A fitted model's guesses for materials that may not exist:

When Co3As2O8 (Cmc2_1) is calculated with ML-r2SCAN+U, the αV/3 at 300 K is 7.1 ppm/°C. We ran ML-r2SCAN on Na6MnAl4Sn3Ru3 (I4/mmm) and found that its E_form is -0.25 eV/atom. We ran ML-r2SCAN+rVV10 with HSE06 band edges on P-3m1 La2O2Se(01-11) on P4/nmm AgLaOS(001) and found that its valence band offset (La2O2Se relative to AgLaOS) is -0.63 eV. We ran ML-r2SCAN on Ge (100) with a MgLa overlayer and found that its interface energy E_int is -1.79 J/m2. We ran ML-r2SCAN on TcRe on amorphous Al2O3 (remark: a learned potential made the glass) and found that its unrelaxed W_sep is 2.20 J/m2. When Li2S·5H2O (Cmcm) is calculated with ML-r2SCAN+rVV10, the mh is 5.7 m_0. We ran ML-r2SCAN+U on LuFe7(PO4)8 (P1) and found that its electron effective mass is 40 m_0. When a-Y–Al–Si–Sr–O–N (17.7 at.% Y, 13 at.% Al, 6.3 at.% Si, 5 at.% Sr, 46.3 at.% O and 11.6 at.% N) is calculated with ML-r2SCAN with HSE06's shift (remark: a learned potential made the glass; this method failed a lab check), the predicted Tauc gap is 4.34 eV. When Sn4TeO7 (F-43m) is calculated with ML-r2SCAN, the high-frequency dielectric constant ε∞ (r2SCAN) is 4.32. When KSbTeO6 (P-31c) is calculated with ML-r2SCAN, the mean κ_lat at 300 K with no phonon–isotope scattering (r2SCAN phonon BTE) is 7.0 W/mK. When Pd(111) on HfSiO4(100) (zircon structure) is calculated with ML-r2SCAN+rVV10 (remark: this method failed a lab check), the reversible work per unit area to separate the interface into two free surfaces is 1.01 J/m2. When Ta8Al4Sb4MoIr7 (P2_1) is calculated with ML-r2SCAN, quasi-harmonic to first order, the αV/3 at 300 K (r2SCAN) is 5.7 ppm/°C. We ran ML-RPBE on a (201) slab of Y2MgFe2 (P4/mbm) and found that its RPBE adsorption energy of H is -0.73 eV. When Th2SnO6 (Ccce) is calculated with ML-G0W0 with spin-orbit coupling, the predicted energy gap is 5.10 eV. We ran ML-r2SCAN on SiAg2SnAs2S8 (C2/c) and found that its E_form is -0.36 eV/atom. When Ti5NiSb2 (Pnma) is calculated with ML-r2SCAN, the free-carrier plasma frequency is 1.73 eV. When ZnO (10-10) with a LaPd3 overlayer is calculated with ML-r2SCAN with HSE06 band edges (remark: this method failed a lab check), the Ec − EF at the interface is -0.31 eV. We ran ML-r2SCAN on a-Zr–Al–Si–Hf–O (15.3 at.% Zr, 13.5 at.% Al, 3.9 at.% Si, 2.8 at.% Hf and 64.4 at.% O) (remark: a learned potential made the glass) and found that its ε(0) is 14.9. When a (11-21) slab of Na4Np15N20 (P6_3/mcm) is calculated with ML-r2SCAN, the workfunction is 2.69 eV. When Na6Li3Ru3N8O4 (P4/mmm) is calculated with ML-r2SCAN+rVV10, the elastic shear modulus is 40.2 GPa. When a Si dopant on a N site (SiN) in YN (yttrium nitride) (Fm-3m) is calculated with ML-HSE06 (remark: further charges may be stable), the acceptor ionization energy (0/−1) is 0.99 eV. We ran ML-r2SCAN on Sr2Al7GaHg (P4/mmm) and found that its elastic shear modulus is 35.1 GPa. When GaAs (100) with a ZrW2 overlayer is calculated with ML-r2SCAN with HSE06 band edges (remark: this method failed a lab check), the Ec − EF at the interface is 0.48 eV. When I4/mmm PbF4 (001) on P4/nmm BiOF (001) is calculated with ML-r2SCAN+rVV10 (remark: this method failed a lab check), the work per unit area to separate the interface into two free surfaces is 0.38 J/m2.